compound	functional	remark	ideal work of separation (W$_{sep}$) [J m⁻²]
tetragonal CuInS$_2$(110) with a CsCl-type HoMg(110) overlayer	ML-r2SCAN+rVV10	this method failed a lab check	2.53
tetragonal Hf$_5$Te$_4$(110) with a MgCu2-type YNi$_2$(100) overlayer	ML-r2SCAN+rVV10	this method failed a lab check	1.96
I-42d MgGeP2(001) on Fm-3m ZrO2(111)	ML-r2SCAN+rVV10	this method failed a lab check	0.95
Fm-3m Cu(110) on Pm-3m NiAl(111), fit 3	ML-r2SCAN+rVV10	this method failed a lab check	3.69
P21/m ZrS3(001) on P42/mnm MgH2(110)	ML-r2SCAN+rVV10	this method failed a lab check	0.25
orthorhombic NiSi(001) with a B1 KF(100) overlayer	ML-r2SCAN+rVV10	this method failed a lab check	0.75
C2/m Al2O3(100) on I-4 Cu2ZnGeTe4(001)	ML-r2SCAN+rVV10	this method failed a lab check	0.40
monoclinic As$_2$Se$_3$(010) with a half-Heusler TmNiSb(110) overlayer	ML-r2SCAN+rVV10	this method failed a lab check	1.33
B2 TlCl(110) with a tetragonal Pt$_3$Ge(112) overlayer	ML-r2SCAN+rVV10	this method failed a lab check	0.91
orthorhombic Ag$_2$GeS$_3$(010) with a fcc Ni(111) overlayer	ML-r2SCAN+rVV10	this method failed a lab check	2.05
body-centered cubic W(110) with a body-centered cubic Li(110) overlayer	ML-r2SCAN+rVV10	this method failed a lab check	2.36
Cmcm SnSe(010) on Fd-3m C(110)	ML-r2SCAN+rVV10	this method failed a lab check	1.51
R-3m GeSb2Te4(0001) on P21/m Bi2In4S9(001)	ML-r2SCAN+rVV10	this method failed a lab check	0.34
tetragonal Ba$_2$OTe(001) with a hexagonal Hf$_3$Al$_3$C$_5$(0001) overlayer	ML-r2SCAN+rVV10	this method failed a lab check	0.71
Pna21 ZnSiN2(010) on P63/mmc SrAgP(10-10)	ML-r2SCAN+rVV10	this method failed a lab check	1.01
orthorhombic SrZnO$_2$(101) with a cubic TiN(100) overlayer	ML-r2SCAN+rVV10	this method failed a lab check	1.06
triclinic Mg$_2$V$_2$O$_7$(001) with a cubic BAs(110) overlayer	ML-r2SCAN+rVV10	this method failed a lab check	0.82
cubic SiC$_2$N$_4$(100) with a cubic PbS(100) overlayer	ML-r2SCAN+rVV10	this method failed a lab check	0.68
M'-type GdTaO$_4$(010) with a cubic YZn(110) overlayer	ML-r2SCAN+rVV10	this method failed a lab check	1.26
tetragonal Ba$_2$ZnN$_2$(001) with a zinc-blende BN(100) overlayer	ML-r2SCAN+rVV10	this method failed a lab check	1.77
tetragonal Ba$_4$Sb$_2$O(001) with a tetragonal Co$_2$B(110) overlayer, coincidence cell 2	ML-r2SCAN+rVV10	this method failed a lab check	1.70
trigonal CaCd$_2$Sb$_2$(0001) with an α-Tl(10-11) overlayer	ML-r2SCAN+rVV10	this method failed a lab check	0.74
rhombohedral MgPSe$_3$(0001) with a cubic YMg(110) overlayer	ML-r2SCAN+rVV10	this method failed a lab check	2.51
orthorhombic CuSe$_2$(010) with a tetragonal KN$_3$(100) overlayer	ML-r2SCAN+rVV10	this method failed a lab check	0.30